Machine-learning estimates, not calculations

With estimated r2SCAN+rVV10, we obtain for rhombohedral KPrTe<sub>2</sub>(10-14) covered by cubic Ca<sub>3</sub>PN(100) a work of separation of 1.19 J/m².